Machine-learning estimates, not calculations

1. monoclinic HfO2, P on the O sublattice as a nearest neighbour of a single N interstitial: surrogate HSE06 (remark: shallow levels aren't counted) 0/-2 ionization level above the VBM 3.43 eV